These calculated values have been blurred a little, so none is exact.

The predicted binding energy (positive if they attract) (Sn_Hf(0) + N_i(-3) → Sn_Hf–N_i(-3)) for the (Sn_Hf–N_i) defect complex in monoclinic hafnium(IV) oxide (remark: N_i(-3) can rearrange into a lower defect; the host may rearrange around N_i(-3); N_i can rearrange into a lower defect), using approximate HSE, is about 0.31 eV.
Evaluating the binding energy (positive if they attract) (between neutral defects) for interstitial H next to interstitial H in Si2N2O (Cmc21) with approximate HSE gives about 5.0 eV.
The entry for the (P_Si–H_i) defect complex in zircon-type hafnium(IV) silicate records the approximate HSE transition level below conduction band (0/-2) as 1.69 eV.
The short answer is that the approximate PBE0 transition level above valence band (+2/0) for the (Ge_Al–H_i) defect complex in alpha-aluminum(III) oxide is about 4.52 eV.
